compound  space group  system  functional  surface energy per unit area [J m⁻²]
As4Se4  P2_1/c, no. 14  (001) face  ML-r²SCAN+rVV10  0.16
BeC4  Im-3m, no. 229  (110) face  ML-r²SCAN  0.24
MgAl3SbO8  R-3m, no. 166  (01-15) face  ML-r²SCAN+rVV10  1.50
Ni2Si3Pt3  Im-3m  (100) surface  ML-r²SCAN  1.08
LaAu3  Fm-3m, no. 225  (100) face  ML-r²SCAN  0.74
Y3FeCo8  R-3m, no. 166  (0001) face  ML-r²SCAN  1.70
CaZnIn2  Cmcm, no. 63  (023) face  ML-r²SCAN  0.68
Zr2Sc2Si2OsPd  P1, no. 1  (-111) face  ML-r²SCAN  1.80